Estimates, from a fitted model

Columns: ML-estimated compressional wave velocity [km s⁻¹]; ML-estimated Debye temperature [K]; ML-estimated average volume per atom [Å³/atom]
SrCo0.02Ni1.98As2: 3.99 240 18.28
Fe18Cr3MnBaGe19: 5.4 410 13.98
CuZnSi2O6 (C2/c): 6.6 520 10.70
K8Cd15.63Cu2.37Bi28: 2.44 130 31.3
B0.8Al0.2Sb: 5.7 410 19.78
NaK2Al0.92As2Ga0.08: 3.84 240 27.4
Be2GeTe4: 3.63 240 26.1
As2S2O11: 5.9 480 11.80
EuISb: 2.67 150 35.2
RhZr2C: 5.6 360 15.89
SnMg0.92Y0.08Au: 3.71 240 22.2
VCuCO: 6.7 450 10.13
Na0.95K0.05Cl (Fm-3m): 4.49 310 22.9
Ca0.92Ni4C5.26Sn6.74: 4.90 310 16.08
SbCuSeO: 3.94 270 16.89
Ce0.9Eu0.1: 2.33 130 35.2
F2 (P63/mmc): 2.52 160 15.11
Ti3TaN4: 8.2 660 9.83
Zn2Ge0.44Sn0.55Bi0.0085O0.0015: 4.07 270 19.66
Ti2BS: 8.2 650 13.09
Sr2MnS0.08O1.92Cu1.5Se2: 4.49 250 17.53
Na3PI6: 2.25 120 37.0
B3.6Ni0.4C: 11.8 1100 7.59
Ca5Al1.7Ga0.3Sb6: 4.11 250 29.0